formula, functional, remark, formation energy [eV/atom]
a-Zr70Ta24P6 (at.%), ML-r²SCAN, a learned potential made the glass, -0.02
non-crystalline W0.9Sr0.1O0.19N1.74, ML-r2SCAN+rVV10, a learned potential made the glass, -0.79